Approximate values from a learned model for possibly hypothetical materials (not simulated directly):

[ML-DFT-r2SCAN] intermetallic La42Al3In7Co15 (C2/c, no. 15): plasma frequency = 1.4 eV
[ML-DFT-r2SCAN] BaRu2Ge2 (R-3), (11-20) surface: E_surf = 1.2 J/m²